Machine-learning estimates, not calculations

* rhombohedral LaAlO3, interstitial Cu beside Cu in place of one La atom: surrogate HSE06 (remark: shallow levels aren't counted) -1/-2 ionization level above the VBM 5.22 eV
* bulk 2H-WSe2, nearest-neighbour pair of Cd substituting for W and F occupying one Se site: ML-HSE06 (remark: shallow levels aren't counted) ε(0/-1) above the valence band maximum 0.35 eV
* Hf0.5Zr0.5O2 in hafnia's polar orthorhombic form, with Hf and Zr in alternate (001) planes, nearest-neighbor pair of interstitial F and Mg in place of one Zr atom: surrogate HSE06 (remark: shallow levels aren't counted) -1/-3 charge-state transition energy above the VBM 1.81 eV
* 4H-SiC, Sn on Si's site next to a vacancy of C: ML-estimated HSE06 (remark: shallow levels aren't counted) ε(-1/-2) above the valence band maximum 2.82 eV
* wurtzite ZnO, Ta occupying one Zn site and substitutional N on the O site side by side: ML-predicted HSE06 (remark: shallow levels aren't counted) ε(+2/+1) above the valence band maximum 2.34 eV
* bulk 2H-WS2, Mo_W-Ti_W complex: estimated HSE06 (remark: shallow levels aren't counted) (-1/-2) level measured from the valence band maximum 0.7 eV
* tetragonal GeO2, Mg_Ge-Si_O pair: ML-HSE06 (remark: shallow levels aren't counted) E(+4/+2) − E_VBM 1.55 eV
* monoclinic ZrO2 [P21/c], Be on Zr's site next to Mg on Zr's site: surrogate HSE06 (remark: shallow levels aren't counted) ε(-2/-4) − E_V 2.11 eV
* rock-salt MgO, La on the Mg sublattice immediately neighbouring the N_i defect: estimated HSE06 (remark: shallow levels aren't counted) +3/+2 level relative to the VBM 0.54 eV
* HfO2 [Pca21], 1NN complex of a single O vacancy with Si on the O sublattice: ML-estimated HSE06 (remark: shallow levels aren't counted) (+6/+4) level measured from the valence band maximum 2.31 eV
* α-Al2O3 [R-3c], Al_i-F_i complex: estimated HSE06 (remark: shallow levels aren't counted) transition level above valence band (+2/+1) 6.38 eV
* zinc-blende GaP, phosphorus at a gallium site paired with a Sb_Ga substitution: ML-estimated HSE06 (remark: shallow levels aren't counted) +4/+3 ionization level above the VBM 0.22 eV
* quartz (SiO2) [P3221], Cu interstitial paired with a K atom at an interstitial site: ML-predicted HSE06 (remark: shallow levels aren't counted) transition level above valence band (+3/+2) 0.94 eV
* zinc-blende GaAs, As atom occupying a Ga site paired with Be substituting for Ga: ML-HSE06 (remark: shallow levels aren't counted) ε(0/-1) referenced to the valence band edge 1.09 eV
* C [Fd-3m], In replacing a C atom next to interstitial Ni: ML-HSE06 (remark: shallow levels aren't counted) +1/0 thermodynamic level (from VBM) 1.18 eV
* β-Si3N4, C on the N sublattice and a single Lu atom replacing Si side by side: ML-HSE06 (remark: shallow levels aren't counted) location of ε(-1/-2) above the valence band edge 3.11 eV